Compound  Method  Remark  Predicted Tauc gap [eV]
amorphous (SiO$_{2}$)$_{0.828}$(Al$_{2}$O$_{3}$)$_{0.075}$(ZnO)$_{0.097}$  ML-r2SCAN with HSE06's shift  a learned potential made the glass; this method failed a lab check  5.90
amorphous Si$_{0.78}$Al$_{0.15}$B$_{0.07}$O$_{0.945}$N$_{0.63}$  ML-r2SCAN with HSE06's shift  a learned potential made the glass; this method failed a lab check  5.36
amorphous Al$_{0.6}$Si$_{0.28}$B$_{0.12}$O$_{0.943}$N$_{0.465}$  ML-r2SCAN with HSE06's shift  a learned potential made the glass; this method failed a lab check  5.20
amorphous (MgO)$_{0.479}$(SnO$_{2}$)$_{0.479}$(Nb$_{2}$O$_{5}$)$_{0.042}$  ML-r2SCAN with HSE06's shift  a learned potential made the glass; this method failed a lab check  3.40
amorphous Y59Fe41 oxide  ML-r2SCAN with HSE06's shift  a learned potential made the glass; this method failed a lab check  4.28
amorphous Ge$_{8}$Te$_{14}$S$_{78}$ (at.%)  ML-r2SCAN with HSE06's shift  a learned potential made the glass; this method failed a lab check  1.66
amorphous Ge15Ga13As7Se65  ML-r2SCAN with HSE06's shift  a learned potential made the glass; this method failed a lab check  1.60
amorphous La$_{0.95}$Al$_{0.05}$O$_{1.39}$N$_{0.073}$  ML-r2SCAN with HSE06's shift  a learned potential made the glass; this method failed a lab check  3.66
amorphous Si$_{0.65}$Mg$_{0.19}$B$_{0.16}$O$_{1.459}$N$_{0.18}$  ML-r2SCAN with HSE06's shift  a learned potential made the glass; this method failed a lab check  6.18
amorphous (Nb$_{2}$O$_{5}$)$_{0.37}$(SnO$_{2}$)$_{0.63}$  ML-r2SCAN with HSE06's shift  a learned potential made the glass; this method failed a lab check  3.93
amorphous La34Bi32Ti24Al10 oxide  ML-r2SCAN with HSE06's shift  a learned potential made the glass; this method failed a lab check  3.71
amorphous (B$_{2}$O$_{3}$)$_{0.786}$(TiO$_{2}$)$_{0.214}$  ML-r2SCAN with HSE06's shift  a learned potential made the glass; this method failed a lab check  5.05